Estimated by a model fitted to DFT

ML-predicted HSE06 hybrid DFT run on Si2N2O [Cmc21], In on Si's site next to interstitial Na finished: pairing energy (positive means attraction) for Fermi energy at the conduction band edge = 0.19 eV
ML-HSE06 hybrid DFT run on α-SnO [P4/nmm], Si on O's site next to interstitial K finished: pairing energy (positive means attraction) for (Si_O–K_i)⁵⁺ from Si_O⁴⁺ + K_i⁺ = -0.36 eV
ML-estimated HSE06 hybrid DFT run on zincblende GeSi [F-43m], aluminum on the silicon site next to vanadium on the germanium site, an ordered alloy finished: pairing energy (positive means attraction) for Fermi energy at mid-gap = 0.48 eV
ML-HSE06 hybrid DFT run on 2H-Se2W, As_Se–Cl_i complex finished: pairing energy (positive means attraction) for Fermi energy at the valence band edge = 0.66 eV